ML estimates for known or invented materials (not calculations):

At the ML-r2SCAN+rVV10 level, monolayer ZrSe2 on Sb(01-12) shows an unrelaxed separation energy per unit area of 0.36 J m-2.